Estimated by a model fitted to DFT

Within ML-estimated HSE06, B migration by the interstitial mechanism in HfO2 [Pca21] (polar orthorhombic, charge +1) is found to have a migration barrier of 1.4 eV.
Diffusion of the In_Si-V_Si complex in 3C-SiC [F-43m] (singly positive) was studied in surrogate r²SCAN, where its migration barrier equals 6.71 eV.
Within surrogate HSE06, silver hopping between interstitial positions in cuprite Cu2O [Pn-3m] (doubly positive) is found to have a migration barrier of 0.43 eV.
Diffusion of the Ga_In-V_In complex in bixbyite In2O3 [Ia-3] (triply negative) was studied in ML-estimated r²SCAN, where its migration barrier equals 2.09 eV.
Within surrogate r²SCAN, diffusion of the S_Ni-V_Ni complex in fcc Ni [Fm-3m] is found to have a migration barrier of 1.11 eV.
Vanadium migration by the interstitial mechanism in ZnO [P63mc] (wurtzite, charge +5) was studied in ML-r²SCAN, where its migration barrier equals 1.54 eV.
Diffusion of the Sb_C-V_C complex in diamond-cubic C [Fd-3m] (singly positive) was studied in ML-r²SCAN, where its migration barrier equals 10.93 eV.
Iodine hopping between interstitial positions in ordered ferroelectric Hf0.5Zr0.5O2 [Pc] (singly negative) was studied in ML-r²SCAN, where its migration barrier equals 1.08 eV.